Approximate values: calculated results with some random noise added.

With approximate r2SCAN+rVV10, the work of interfacial separation for an AlGaAs$_{2}$(001) [zincblende (100)]/TiO$_{2}$(100) (P4$_{2}$/mnm) stack is about 0.91 J m-2.
This section concerns the Zn$_{Al}$–C$_{O}$ complex in sapphire (aluminum oxide) (remark: C_O–Zn_Al(+3) has rearranged away from the named sites), whose (3+/2+) CTL below the CBM in approximate hybrid DFT (HSE06) is about 5.87 eV.
The table lists the approximate r2SCAN+rVV10 with HSE06 band edges CBO (Sb$_{2}$Te$_{3}$ − Sb$_{2}$Te$_{2}$Se) for Sb$_{2}$Te$_{3}$(0001) on Sb$_{2}$Te$_{2}$Se(0001) as 0.1 eV.
Within approximate DFT (r2SCAN), the (+/−) CTL above the VBM for the O$_{i}$–H$_{i}$ complex in monoclinic zirconium dioxide comes to about 1.53 eV.
